Estimated by a model fitted to DFT

| Crystal | Symmetry | System | Functional | Remark | Result |
|---|---|---|---|---|---|
| SiC | P63mc | Cl(Si) diffusing via V(Si) in the +2 charge state, 4H | ML-predicted r2SCAN | - | kinetic barrier to long-range diffusion 5.63 eV |
| AlN | - | interstitial Ti atom in charge state 0, wurtzite | estimated r2SCAN | - | diffusion barrier 2.1 eV |
| ZnSe | F-43m | substitutional F on the Se sublattice diffusing with a Se vacancy in the +3 charge state, zinc-blende | surrogate r2SCAN | - | migration energy 1.59 eV |
| monoclinic HfO2 | - | Mg on Hf's site next to interstitial Co | ML-HSE06 | - | binding energy (positive if they attract) (Mg_Hf(-2) + Co_i(-1) → Mg_Hf–Co_i(-3)) 0.21 eV |
| rutile TiO2 | - | I atom occupying an O site next to a Cl interstitial | ML-predicted HSE06 | shallow levels aren't counted | location of ε(+1/0) above the valence band edge 2.74 eV |
| α-quartz SiO2 | P3221 | As on Si's site next to Be on Si's site | ML-estimated HSE06 | shallow levels aren't counted | transition level for +1/0 relative to the VBM 1.06 eV |
| monoclinic ZrO2 | - | Si on Zr's site next to Zr on O's site | estimated HSE06 | shallow levels aren't counted | CBM-referenced depth of ε(+1/0) 1.39 eV |
| α-Al2O3 | - | P on Al's site next to Sc on Al's site | estimated HSE06 | - | pair binding energy at total charge +2 0.27 eV |
| wurtzite GaN | - | P-on-Ga substitution directly beside substitutional P on the Ga site | surrogate HSE06 | - | pair binding energy (P_Ga(+2) + P_Ga(+2) → P_Ga–P_Ga(+4)) -1.64 eV |
| germanium | - | C_i-Li_i pair | estimated HSE06 | - | charge-conserving binding energy for C_i(-1) + Li_i(+1) + e⁻ → C_i–Li_i(-1) 0.96 eV |
| bulk 2H-MoS2 | - | silicon in place of one molybdenum atom beside lutetium substituting for molybdenum | ML-estimated HSE06 | - | binding energy for E_F pinned at the valence band's top 0.41 eV |
| silicon | - | single Ge atom replacing Si paired with one As atom in place of a host Si atom at nearest-neighbour distance | estimated HSE06 | - | complex binding energy, As_Si(+1) + Ge_Si(0) → As_Si–Ge_Si(+1) -0.01 eV |
| diamond | - | interstitial Be atom and an interstitial Cu atom side by side | surrogate HSE06 | - | Fermi-level-dependent binding energy at mid-gap 0.62 eV |
| Hf0.5Zr0.5O2 in hafnia's polar orthorhombic form, with Hf and Zr in alternate (001) planes | - | B on Zr's site next to C on Hf's site | ML-HSE06 | - | energy lowering upon pairing, B_Zr(0) + C_Hf(0) → B_Zr–C_Hf(0) 1.19 eV |
| rutile GeO2 | - | substitutional titanium on the germanium sublattice next to a nickel interstitial | estimated HSE06 | shallow levels aren't counted | ε(+2/+1) above the valence band maximum 1.87 eV |
| WS2 | - | Ta interstitial [-1], bulk 2H | surrogate r2SCAN | - | migration barrier 1.46 eV |